CoCu₃Cs₂F₁₀ [R3m] / ML-r²SCAN+U shifted to the HSE06 gap / birefringence in the long-wavelength limit: 0.03